Learned estimates of DFT results for materials that may not exist.

When KZnScCl$_{6}$ (space group C222) is calculated with ML-r²SCAN+rVV10, the cohesive energy is 3.71 eV/atom.
We ran ML-r²SCAN+rVV10 on Al3PS3 (space group Pmn21) and found that its cohesive energy is 4.48 eV/atom.
When Ra$_{2}$SeS (space group R$\bar{3}$m) is calculated with ML-r²SCAN+rVV10, the cohesive energy is 4.60 eV/atom.
When Cu$_{15}$Si (space group P$\bar{6}$m2) is calculated with ML-r²SCAN+rVV10, the cohesive energy is 4.15 eV/atom.
When CuAgGeGa (space group P4mm) is calculated with ML-r2SCAN, the cohesive energy is 3.27 eV/atom.
We ran ML-r2SCAN on La2Y3Al14Co2 (space group Cc) and found that its cohesive energy is 4.29 eV/atom.
When HfTi$_{3}$Cu$_{2}$ (space group P4/mmm) is calculated with ML-r2SCAN, the cohesive energy is 4.71 eV/atom.
When Zn$_{5}$Ga$_{4}$Au$_{5}$Se$_{4}$ (space group Pmm2) is calculated with ML-r2SCAN, the cohesive energy is 2.86 eV/atom.
When Ce$_{3}$WN$_{6}$ (space group P1) is calculated with ML-r2SCAN, the cohesive energy is 6.27 eV/atom.
We ran ML-r2SCAN on LuBi$_{2}$F$_{11}$ (space group Ibam) and found that its cohesive energy is 4.05 eV/atom.
When Co5ZnS2 (space group Immm) is calculated with ML-r2SCAN, the cohesive energy is 3.98 eV/atom.
We ran ML-r²SCAN+rVV10 on K$_{3}$Ba$_{2}$NpS$_{6}$ (space group C2/m) and found that its cohesive energy is 4.41 eV/atom.